# Approximate values from a learned model for real and hypothetical materials

Task: estimate the ML-r²SCAN+rVV10 result for rhombohedral Y8Pt3AsTe4 in R-3m.
Answer: reflectance at a wavelength of 450 nm 36 %

Q: What does ML-r2SCAN give for monoclinic Pt4GeNb3 in Pm?
A: The reflectance at a wavelength of 550 nm is 55 %.